* La2CdO4 (Fd-3m): ML-r2SCANh static relative permittivity 17.0
* RbTlCdSe3 (Pmmn, no. 59): ML-r2SCAN and r2SCAN+rVV10 static relative permittivity 11.9
* VAsO5 (Cc, no. 9): ML-r2SCAN static relative permittivity 10.6
* Ca4Fe3O3(SbO3)3(SeO3) (P6_3, no. 173): ML-r2SCAN+U and HSE06 static relative permittivity 14.0